Approximate values from a learned model for materials that may not exist (not simulated directly):

Q: What does ML-HSE06 + SOC give for the interface of Ga0.75In0.25As with Sn0.03125Ge0.96875, coherently strained to (001)-oriented Si (remark: this method failed a lab check)?
A: The conduction band offset of Ge0.96875Sn0.03125 with respect to In0.25Ga0.75As is 0.2 eV.

Task: estimate the ML-r²SCAN+rVV10 result for tellurium(IV) fluoride (space group P2_1/c).
Answer: valence-band hole effective mass 2.7 m0

Q: What does ML-r²SCAN+U give for Ba2P(BO3)2 (space group C2/m) (temp. 300 K)?
A: The isotopically pure lattice thermal conductivity is 2.1 W/(m K).

Task: estimate the ML-HSE06 + SOC result for the interface of Ga0.6875In0.3125As with Ga0.5Al0.5P, coherently strained to (110)-oriented InP (remark: this method failed a lab check).
Answer: conduction band offset of Al0.5Ga0.5P with respect to In0.3125Ga0.6875As 0.4 eV